Output of a DFT surrogate

ML-r²SCAN, quasi-harmonic to first order gives YCoSi in P63/mmc a mean linear thermal expansion at 300 K by r2SCAN of 9.4 10⁻⁶/K.
ML-r²SCAN, quasi-harmonic to first order predicts that NdMnSi in Pnma has a mean linear thermal expansion at 300 K by r2SCAN of 11.6 10⁻⁶/K.
ML-r²SCAN, quasi-harmonic to first order gives Mn11Fe2Pd8 in C2221 a mean linear thermal expansion at 300 K by r2SCAN of 13.4 10⁻⁶/K.
ML-r²SCAN, quasi-harmonic to first order gives Cd2TiO4 in P4122 a mean linear thermal expansion at 300 K by r2SCAN of 7.7 10⁻⁶/K.
ML-r²SCAN+rVV10, quasi-harmonic to first order predicts that Ba12La6SbAs5P3 in R3m has a mean linear thermal expansion at 300 K by r2SCAN of 12.7 10⁻⁶/K.
ML-r²SCAN, quasi-harmonic to first order predicts that RhVPtAl in F-43m has a mean linear thermal expansion at 300 K by r2SCAN of 9.5 10⁻⁶/K.
ML-r²SCAN+rVV10, quasi-harmonic to first order predicts that In2GeTe in I-42d has a mean linear thermal expansion at 300 K by r2SCAN of 6.5 10⁻⁶/K.
ML-r²SCAN+U predicts that SmNbO3 in Pnma has a mean linear thermal expansion at 300 K of 6.8 ppm/K.